Compound	Space group	Case	Theory	Remark	Result
Ni3Si2O7	I4/mmm	(114) surface	an ML model of the study of adsorption in HSE06 (starting from r2SCAN's structures)	-	adsorption energy of O by HSE06 2.47 eV
bilayer ZrTeSe	-	-	ML-r2SCAN+rVV10	this method failed a lab check	work of separation 0.295 J/m²
Mg6CrRuN6	R3	-	ML-DFT (r2SCAN)	-	formation energy -0.73 eV/atom
YAgHg2F8	I422	-	ML-DFT (r2SCAN)	-	hole mass 13.7 m_e
MgZr4C3	P6_3/mmc	-	ML-DFT (r2SCAN)	without LO-TO splitting	highest zone-center phonon 595 cm-1
a-Mg0.42Al0.2Si0.2P0.18O1.57	-	-	ML-r2SCAN+rVV10	a learned potential made the glass	density 2.82 g/cm³
α-Ga2O3(0001) contacted by PdGa	-	-	ML-r2SCAN with HSE06 band edges	this method failed a lab check	electron barrier 1.30 eV
interface between Sn(100) and Bi2O3(010)	-	-	ML-r2SCAN+rVV10 with HSE06 band edges	-	electron barrier 1.03 eV
AgAu3S2	R-3m	-	ML-r2SCAN+rVV10	-	estimated band gap 1.72 eV
Ir(110)/single-layer Bi2Se3 contact	-	-	ML-r2SCAN+rVV10 with HSE06 band edges	this method failed a lab check	electron barrier -0.53 eV
Cs2BeH4	Pmmm	-	ML-DFT (r2SCAN)	-	hole mass 2.03 m_e
C10H14B2I4N2O4Sb	P-1	-	ML-hybrid DFT (HSE06)	-	estimated band gap 2.04 eV